Surrogate-model predictions

| Crystal | Theory | Remark | Work of separation per unit area [J/m2] |
|---|---|---|---|
| orthorhombic Rb2PtS2(001) covered by orthorhombic Cu2SnTe3(121) | estimated r2SCAN+rVV10 | this method failed a lab check: work of separation | 0.53 |